# A fitted model's guesses for possibly hypothetical materials (not simulated directly)

When SrLaCdRuO6 in I4/mmm is calculated with ML-r2SCAN+rVV10, without spin-orbit coupling, averaged at 300 K, over all directions, the average hole effective mass is 2.96 m_0.
When the Sr_Ag defect in AgMg2InS4 in I-42m is calculated with ML-HSE (remark: further charges may be stable), the trap level Et − Ev (+/0) is 2.76 eV.
We ran ML-r2SCAN+rVV10 on Sn3Te2S in P-3m1 and found that its bulk modulus B is 50.6 GPa.
When MgAs3P9Ir4O36 in R-3m is calculated with ML-r2SCAN+U, the G is 54 GPa.